ML estimates for real and hypothetical materials:

When Ba2Au4AlGe3 (P-4m2) is calculated with ML-r2SCAN, the imaginary part of the dielectric constant due to interband transitions at 2 eV is 15.9. When SrMg2GeN (Cmcm) is calculated with ML-r2SCAN, the imaginary part of the dielectric constant due to interband transitions at 2 eV is 5.74. We ran ML-r2SCAN on Sr2Au4Ge3Sb (P4/mbm) and found that its imaginary part of the dielectric constant due to interband transitions at 2 eV is 12.6. We ran ML-r2SCAN on TiNiIrPt (Cmcm) and found that its imaginary part of the dielectric constant due to interband transitions at 2 eV is 44.6. When Sr6Ag2NP (Fm-3m) is calculated with ML-r²SCAN+rVV10, the imaginary part of the dielectric constant due to interband transitions at 2 eV is 4.66. We ran ML-r2SCAN on Cu2Se3 (R-3m) and found that its imaginary part of the dielectric constant due to interband transitions at 2 eV is 13.6. We ran ML-r²SCAN+rVV10 on Y5GaSe5 (C2/m) and found that its imaginary part of the dielectric constant due to interband transitions at 2 eV is 4.39. When Y6Mg3ZrCu6Ru2 (Cmcm) is calculated with ML-r2SCAN, the imaginary part of the dielectric constant due to interband transitions at 2 eV is 17.8. We ran ML-r2SCAN on Ba2Pt3AlSn4 (Pm) and found that its imaginary part of the dielectric constant due to interband transitions at 2 eV is 13.3. When Mg3Ga3NiRu2RhAu2 (F-43m) is calculated with ML-r2SCAN, the imaginary part of the dielectric constant due to interband transitions at 2 eV is 15.4. We ran ML-r2SCAN on CuNiFe4Se8 (F-43m) and found that its imaginary part of the dielectric constant due to interband transitions at 2 eV is 14.6. We ran ML-r2SCAN on Pd5AlSe (P4/mmm) and found that its imaginary part of the dielectric constant due to interband transitions at 2 eV is 22.8. We ran ML-r2SCAN on YPtAl4 (I4/mmm) and found that its imaginary part of the dielectric constant due to interband transitions at 2 eV is 22.7. When TiTaAl2 (Pm) is calculated with ML-r2SCAN, the imaginary part of the dielectric constant due to interband transitions at 2 eV is 21.2. We ran ML-r2SCAN on Au7In3 (C2/m) and found that its imaginary part of the dielectric constant due to interband transitions at 2 eV is 15.2. We ran ML-r²SCAN+rVV10 on In5P18 (P3m1) and found that its imaginary part of the dielectric constant due to interband transitions at 2 eV is 6.9.